Predictions of a model fitted to DFT for materials that may not exist.

Compound	Symmetry	Case	Theory	Remark	Result
(001) tetragonal Ge6CoRh2 surface	I4/mmm	-	ML-DFT-r2SCAN	-	work function 4.62 eV
triclinic SrMg8CdSe8S2	P1	-	ML-r²SCAN+rVV10	-	formation energy -1.49 eV atom⁻¹
KCuP2S6	I4/mcm	P vacancy	an ML model of the study of a defect (r²SCAN+rVV10, against HSE06's band edges, with one trapped carrier's self-interaction removed)	further charges may be stable	formation energy of the defect with the Fermi level at mid-gap, under growth conditions that favour it 1.66 eV
AlP/In0.25Al0.75As0.3125P0.6875 on GaAs(001)	-	-	ML-HSE06+SOC	this method failed a lab check	valence band step from In0.25Al0.75As0.3125P0.6875 to AlP -0.21 eV
amorphous B53Si35La12 oxide	-	-	ML-DFT-r2SCAN	a learned potential made the glass	zero-frequency dielectric constant 5.78
monoclinic SrMo2O6	C2/m	-	ML-DFT-r2SCAN	-	hole mass 4.7 m_e
tetragonal KInAl2Te4	I422	-	ML-DFT-r2SCAN	-	hole mass 0.69 m_e
monoclinic RhTaMoO7	Cc	-	ML-r²SCAN+rVV10	-	hole mass 3.04 m_e
Zr2CN	C2/c	-	ML-DFT-r2SCAN	-	shear modulus G 181 GPa
Sr2PtCr	P21/m	-	ML-DFT-r2SCAN	-	bulk modulus B_0 38.5 GPa
magnesium-tin-phosphorus-selenium glass (12 at.% Mg, 7 at.% Sn, 25 at.% P and 56 at.% Se)	-	-	ML-r²SCAN+rVV10	a learned potential made the glass	elastic modulus (E) 22.7 GPa
Ti5Ge3/diamond (001) metal-semiconductor junction	-	-	ML-DFT-r2SCAN	-	interface energy 3.43 J/m²
chalcopyrite ZnSnSb2	-	Cr dopant on a Sn site (Cr_Sn)	ML-DD-RSH-CAM	further charges may be stable	ε(0/-) − E_v 0.13 eV
Y2CuSi	Amm2	Si and Cu on each other's sites, charge: 0	ML-DFT-r2SCAN	-	energy cost of swapping two nearby atoms 0.55 eV
two-layer FeS2	-	-	ML-r²SCAN+rVV10	this method failed a lab check	separation work 0.495 J/m²
hexagonal Cu2MnTe3	P-6m2	-	ML-DFT-HSE06	-	estimated E_gap 0.00 eV